Machine-learning estimates, not calculations

compound; functional; remark; interfacial work of separation [J/m²]
interface between CuPd (110) and rhombohedral perovskite-structured LaAlO₃ (11−20); ML-predicted r2SCAN+rVV10; this method failed a lab check: a work of adhesion's change between two substrates; 1.41
P6/mmm VB2(10-12) on R3m InSe(0001); ML-predicted r2SCAN+rVV10; this method failed a lab check: work of separation; 1.15
orthorhombic Mo₂C (010) grown on hexagonal NbSi₂ (10-11); ML-predicted r2SCAN+rVV10; -; 4.29
tetragonal MnGa (001) grown on hexagonal TaS₂ (0001); ML-predicted r2SCAN+rVV10; -; 2.37
tetragonal Pt₂Si (101) grown on cubic LaNi₂ (110); ML-predicted r2SCAN+rVV10; -; 3.37
cubic Pd₃Sn (100) grown on cubic Ir (100); ML-predicted r2SCAN+rVV10; -; 4.25
cubic ZnGa₂O₄ (110) grown on orthorhombic Rh₂S₃ (001); ML-predicted r2SCAN+rVV10; -; 1.36
orthorhombic NiGe (101) grown on monoclinic TiO (001); ML-predicted r2SCAN+rVV10; -; 2.35
interface between Nb (110) and zircon-structured ZrSiO₄ (100); ML-predicted r2SCAN+rVV10; this method failed a lab check: a work of adhesion's change between two substrates; 1.63
Li(110) on MgF2(100) (rutile structure); ML-predicted r2SCAN+rVV10; this method failed a lab check: a work of adhesion's change between two substrates; 0.6
Fm-3m Ni(111) on P63/mmc NiAs(10-10); ML-predicted r2SCAN+rVV10; -; 2.84
Cmcm TaB(010) on I-42d AgAlTe2(101); ML-predicted r2SCAN+rVV10; this method failed a lab check: work of separation; 2.61